Machine-learning estimates, not calculations

| compound | symmetry | system | method | result |
|---|---|---|---|---|
| 4H-SiC | P63mc | B on C's site next to W on C's site | surrogate HSE06 | binding energy (positive if they attract) (B_C(-1) + W_C(+2) → B_C–W_C(+1)) 1.18 eV |
| diamond cubic Si | Fd-3m | Te on Si's site next to interstitial vanadium (V, which isn't a vacancy) | ML-estimated HSE06 | binding energy (positive if they attract) (Te_Si(+1) + vanadium_i(0) → Te_Si–vanadium_i(+1)) 1.02 eV |
| beta-Ga2O3 | C2/m | S on O's site next to Si on O's site | surrogate HSE06 | binding energy (positive if they attract) (S_O(0) + Si_O(+2) → S_O–Si_O(+2)) 0.65 eV |
| baddeleyite-type hafnium(IV) oxide | - | hafnium-site potassium adjacent to hafnium-site tantalum | surrogate HSE06 | binding energy (positive if they attract) (between neutral defects) 3.95 eV |